| crystal | space group | theory | me* [m_e] |
|---|---|---|---|
| monoclinic Er2W3O12 | C2/c, #15 | ML-r2SCAN | 3 |
| monoclinic Li3IO4 | P2/c, #13 | ML-r2SCAN | 1.1 |
| Sr8AuSb5 | I-4 | ML-r2SCAN+rVV10 | 2.6 |
| trigonal C14H12ClBiO4 | P3_221, #154 | ML-r2SCAN+rVV10 | 5 |
| triclinic Ho2Be2GeO7 | P-1, #2 | ML-r2SCAN | 0.5 |
| cubic Cr2V2OF6 | Fd-3m, #227 | ML-r2SCAN+U | 1.8 |
| CuInSb2S5 | Cmc21 | ML-r2SCAN | 0.4 |
| triclinic C8H6O6Pb | P-1, #2 | ML-r2SCAN+rVV10 | 4 |
| rhombohedral ScAsO3 | R-3, #148 | ML-r2SCAN+rVV10 | 1.7 |
| monoclinic VB2O4 | C2/c, #15 | ML-r2SCAN+U | 6 |
| ClS2Br | C2221 | ML-r2SCAN+rVV10 | 1.3 |
| orthorhombic RbSnBi | Pnma, #62 | ML-r2SCAN+rVV10 | 0.5 |
| rhombohedral In31AsO48 | R3, #146 | ML-r2SCAN | 0.25 |
| monoclinic Rb2TlSb | P2_1/m, #11 | ML-r2SCAN+rVV10 | 0.5 |
| triclinic Na3Ti3Ag3Ge2F22 | P-1, #2 | ML-r2SCAN | 27 |
| cubic YInS3 | Fm-3m, #225 | ML-r2SCAN+rVV10, without spin-orbit coupling, over all directions | 0.3 |
| Rb9Sr3PBr3F15 | I-42m | ML-r2SCAN+rVV10 | 2.1 |
| trigonal CsTlCdF6 | P312, #149 | ML-r2SCAN | 0.8 |
| orthorhombic Ra2SnBiBO7 | P2_12_12_1, #19 | ML-r2SCAN | 0.9 |
| RbFe(SiO3)2 | R-3 | ML-r2SCAN+U | 21 |
| hexagonal ErRh(CN)6 | P6_3/mmc, #194 | ML-r2SCAN | 1.4 |
| trigonal V5BAs3O12F13 | P3m1, #156 | ML-r2SCAN+U | 9 |
| tetragonal Li2TiSn2O7 | P4_2/mnm, #136 | ML-r2SCAN | 1.3 |
| monoclinic SrHf(TaO4)2 | C2/m, #12 | ML-r2SCAN | 1.6 |